Crystal  Space group  System  Theory  Result
KBaCdReO6  Cmcm  -  ML-HSE  volumetric mass density 6.58 g/cm³
NiCoMg₁₄O₁₆  No. 123  neutral missing Co atom, Co-rich limit  ML-r2SCAN+U  change in net magnetisation 2.09 Bohr magnetons